Surrogate-model predictions for real and hypothetical materials:

Within ML-r2SCAN+rVV10, amorphous Fe46Sc28Zr26 oxynitride with 29% N (remark: a learned potential made the glass) is found to have a ρ of 4.97 g/cm³.